Machine-learning estimates, not calculations

surrogate r2SCAN+rVV10 predicts that Co₂MnAl(110) on top of CuTe(001) has a work of separation of 1.23 J m⁻². surrogate r2SCAN+rVV10 gives the Li(110)/TiSi(110) interface (remark: this method has passed no lab check, and failed one on pairs that react) a work of separation of 1.79 J m⁻². surrogate r2SCAN+rVV10 predicts that I4/m Nb5Te4(110) on R-3m CuFeO2(01-12) (remark: this method failed a lab check: work of separation) has a work of separation of 0.77 J m⁻². surrogate r2SCAN+rVV10 gives CoPt(001) on top of ZrTe₃(001) a work of separation of 1.81 J m⁻². surrogate r2SCAN+rVV10 gives TaS₃(102̄) on top of Zr₂Si(001) a work of separation of 3.08 J m⁻². surrogate r2SCAN+rVV10 predicts that Ti₉Se₂(010) on top of Nb₂Se(001) has a work of separation of 1.79 J m⁻². surrogate r2SCAN+rVV10 gives I4/mmm SrGa4(112) on Fm-3m LiH(100) (remark: this method failed a lab check: work of separation) a work of separation of 0.58 J m⁻². surrogate r2SCAN+rVV10 gives NbSe₂(0001) on top of K₂PtCl₄(001) (remark: this method failed a lab check: work of separation) a work of separation of 0.19 J m⁻². surrogate r2SCAN+rVV10 predicts that Pm-3m TbZn(111) on Fm-3m Co(111) has a work of separation of 3.34 J m⁻². surrogate r2SCAN+rVV10 predicts that P-3m1 La2O3(0001) on Ibam Ba2ZnSb2(110) has a work of separation of 0.55 J m⁻². surrogate r2SCAN+rVV10 predicts that Sn(100) on top of DyH₂(111) has a work of separation of 1.38 J m⁻². surrogate r2SCAN+rVV10 gives bcc W(110) on top of cubic CdSe(110) (remark: this method failed a lab check: work of separation) a work of separation of 1.91 J m⁻². surrogate r2SCAN+rVV10 predicts that Gd₃GaO₆(110) on top of Ag₃PSe₄(110) has a work of separation of 0.67 J m⁻². surrogate r2SCAN+rVV10 predicts that P63/mmc MoSe2(0001) on Pnma CaSnO3(001) has a work of separation of 0.4 J m⁻². surrogate r2SCAN+rVV10 gives RuO₂(110) on top of YCuO₂(112̄2) (remark: this method failed a lab check: work of separation) a work of separation of 1.8 J m⁻². surrogate r2SCAN+rVV10 predicts that V₃Si(111) on top of PtCoO₂(0001) has a work of separation of 6.17 J m⁻². surrogate r2SCAN+rVV10 predicts that P-3m1 Ta2C(01-11) on R-3m NaHF2(11-20) (remark: this method failed a lab check: work of separation) has a work of separation of 0.8 J m⁻². surrogate r2SCAN+rVV10 predicts that Ag₃Sn(001) on top of RbTbSe₂(101̄4) (remark: this method failed a lab check: work of separation) has a work of separation of 0.55 J m⁻². surrogate r2SCAN+rVV10 predicts that Ti₃Al(0001) on top of GeSb₂Te₄(0001) (remark: this method failed a lab check: work of separation) has a work of separation of 1.67 J m⁻². surrogate r2SCAN+rVV10 predicts that rhombohedral LaAlO₃(011̄2) on top of ZnGa₂S₄(100) has a work of separation of 0.55 J m⁻². surrogate r2SCAN+rVV10 predicts that BiInO₃(100) on top of PrScO₃(100) has a work of separation of 2.53 J m⁻². surrogate r2SCAN+rVV10 predicts that Y₃Ge₅(010) on top of ScNbO₄(010) (remark: this method failed a lab check: work of separation) has a work of separation of 1.22 J m⁻². surrogate r2SCAN+rVV10 gives AuSn₄(110) on top of Mo₂GaC(101̄2) a work of separation of 1.94 J m⁻². surrogate r2SCAN+rVV10 gives the Sc(0001)/NiGe(011) interface (remark: this method has passed no lab check, and failed one on pairs that react) a work of separation of 3.73 J m⁻².